Estimates, from a fitted model

Each compound, then its ML-estimated band gap [eV]
PbFeO2Br: 2.0
Bi0.28Tb1.72Te3 (bismuth terbium telluride): 0.43
LiEuAsS4: 1.7
Sr2MnCl0.3Br0.7O3: 1.8
Li0.02Ag0.98AlSe2: 2.6
CsPtSe4 (cesium platinum selenide): 1.3
Tl4Zn3Bi2As8S20 (Aea2, #41): 1.8
Tl2In2TeO3: 1.5